Q: What does ML-GGA-PBEsol give for orthorhombic HfBaN2 (Cmce, no. 64)?
A: The formation energy is -1.4 eV per atom.

Task: estimate the ML-r2SCAN+rVV10 with HSE06 band edges result for Rh(111)/LaOBr(001).
Answer: electron barrier 1.7 eV

Task: estimate the ML-r2SCAN with hybrid band edges result for the Y0.6Si0.4O1.7/MoTe2 monolayer heterojunction (remark: a learned potential made the glass; this method failed a lab check).
Answer: electron barrier 2.5 eV

Task: estimate the ML-r2SCAN+rVV10 result for tetragonal ordered BaSe0.5S0.5 (P4/mmm, no. 123).
Answer: bulk modulus 43 GPa

Task: estimate the ML-r²SCAN result for the (30-1) surface of Ti6TaIn3 (P21/m).
Answer: surface energy 1.7 J/m²

Task: estimate the ML-HSE06 result for monoclinic Ni2CoTl14S27 (P2_1, no. 4).
Answer: estimated band gap 0.6 eV

Task: estimate the ML-r²SCAN result for tetragonal Zn2Cu2O3 (P4_2/nmc, no. 137).
Answer: mean linear thermal expansion at 300 K 4 ppm/K

Task: estimate the ML-r2SCAN+rVV10 with HSE06 band edges result for ZrNCl monolayer in contact with Td-WTe2 (remark: this method failed a lab check).
Answer: electron barrier 0.2 eV

Q: What does an ML model of a learned potential give for amorphous strontium lanthanum silicon oxide (Sr0.51La0.3Si0.19O1.34)?
A: The density is 4.7 g/cm³.

Q: What does ML-r²SCAN give for trigonal Mg15O4Se11 (P3m1, no. 156)?
A: The shear modulus is 29 GPa.

Task: estimate the ML-r²SCAN result for La solute in hcp Co at 600 K.
Answer: free energy of segregation to grain boundaries -1.8 eV

Task: estimate the ML-r2SCAN+rVV10 with HSE06 band edges result for Ima2 Ba2In2O5(100) on P31c Si3N4(10-10).
Answer: valence offset (film less substrate) 0.5 eV